Surrogate-model predictions for materials that may not exist (not simulated directly):

hexagonal Al<sub>2</sub>Zr(20-21) slab in P6<sub>3</sub>/mmc by ML-r2SCAN => surface energy per unit area 1.79 J m-2
monoclinic C<sub>5</sub>H<sub>6</sub>BrClN<sub>4</sub>(10-1) slab in C2/c by ML-r2SCAN+rVV10 => surface energy per unit area 0.15 J m-2